# ML estimates for real and hypothetical materials

Crystal & Space group & Functional & Highest plasma frequency [eV] \\
\hline
Ti5AuZn4 & Pmmm & ML-r²SCAN & 4.51 \\
Fe2SrIn8 & C2/m & ML-r²SCAN & 3.40 \\
NiRuPdIr & R3m & ML-r²SCAN & 6.63 \\
Cr4PtAlC2 & P-6m2 & ML-r²SCAN & 3.09 \\
ScCuP2 & P4/nmm & ML-r²SCAN & 6.29 \\
Au3Zn7Zr & P3m1 & ML-r²SCAN & 4.50 \\
Nb2AgSi2 & P4/mbm & ML-r²SCAN & 3.30 \\
La9Y3Ta12Nb4Ge8 & Cc & ML-r²SCAN & 2.20 \\
Pd6CuZn & P4/mmm & ML-r²SCAN & 6.16 \\
SrPd2Sb2 & P21/m & ML-r2SCAN+rVV10 & 4.70 \\
Hf2Pd2In & Cmmm & ML-r²SCAN & 5.18 \\
Sr2MgPd3Ti4 & P-4m2 & ML-r²SCAN & 2.64 \\
Li9Cu3Ni2Ag2 & P4/mmm & ML-r²SCAN & 5.66 \\
Ti5Ga2Cu2 & Cmce & ML-r²SCAN & 2.16 \\
AgTi2Ir9 & P4/mmm & ML-r²SCAN & 5.47 \\
Mo4Si2P7 & R3m & ML-r²SCAN & 2.66 \\